Neural-network predictions for known or invented materials.

Calculations on LaMg2In2 (space group P4/nmm) with ML-r2SCAN meta-GGA yield a plasma frequency of 3.67 eV.
Calculations on orthorhombic Ti3VGa4 (space group Imm2, #44) with ML-r2SCAN meta-GGA yield a plasma frequency of 2.37 eV.